Values estimated by a neural network for known or invented materials (not calculations)

[ML-r2SCAN+rVV10 shifted to the HSE06 gap] orthorhombic C5H7ClN2NiO4 (Pna21): estimated onset above band gap = 0.109 eV
[ML-r2SCAN shifted to the HSE06 gap + spin-orbit coupling] Cs2NaBiF6 (Fm-3m): estimated onset above band gap = 0.083 eV